- (112) VNi$_{6}$Cu surface in P4/mmm, No. 123: ML-r2SCAN ΔE_CO* (r2SCAN) -2.13 eV